These calculated values have been blurred a little, so none is exact.

The highest TS energy among impurity hops that approximate DFT (r2SCAN) assigns to diffusion of the N_O-V_O complex in gallium oxide (C2/m, #12, β-phase, q=+1) is about 2.4 eV.
Evaluating the highest TS energy among impurity hops for diffusion of the Bi_C-V_C complex in carbon (Fd-3m, #227, diamond-cubic, q=-1) (remark: r2SCAN's barrier changed by -0.99 eV from the smaller supercell to the larger, so it may not be converged in the cell's size) with approximate hybrid DFT (HSE06) gives 10.68 eV.
For diffusion of the Y_Hf-V_Hf complex in hafnium oxide (P2_1/c, #14, monoclinic, q=-5) (remark: The guest and the vacancy have formal charges of one sign, so they may repel, and be kept together only by the definition), approximate hybrid DFT (HSE06) gives the highest TS energy among impurity hops as 2.39 eV.
In this work, the highest TS energy among impurity hops for diffusion of the O_S-V_S complex in molybdenum disulfide (P6_3/mmc, #194, bulk 2H, q=0) (remark: At the highest saddle the closed shell isn't the lowest electronic state; If the spin changes on the way, to 2 unpaired electrons, the barrier in r2SCAN could be as low as 2.74 eV; If the spin changes on the way, to 2 unpaired electrons, the barrier in HSE06 could be as low as 2.54 eV) at the approximate DFT (r2SCAN) level is 3.08 eV.
If approximate DFT (r2SCAN) is used for diffusion of the Nb_Hf-V_Hf complex in hafnium oxide (P2_1/c, #14, monoclinic, q=-3), the resulting highest TS energy among impurity hops is about 3.23 eV.
Evaluating the highest TS energy among impurity hops for diffusion of the S_O-V_O complex in germanium dioxide (P3_121, #152, α-quartz, q=+2) with approximate hybrid DFT (HSE06) gives 1.91 eV.
This section concerns vacancy-mediated vanadium diffusion on the Ti sublattice in titanium disilicide (Fddd, #70, C54), whose highest TS energy among impurity hops in approximate DFT (r2SCAN) is about 4.1 eV.
Note on Pt migration by the vacancy mechanism in Ni (Fm-3m, fcc, on Ni's site, paired with a vacancy of Ni): highest TS energy among impurity hops with approximate DFT (r2SCAN) is 1.5 eV.
For diffusion of the Se_Te-V_Te complex in zinc telluride (q=+2), the highest TS energy among impurity hops at the approximate DFT (r2SCAN) level of theory is about 1.69 eV.
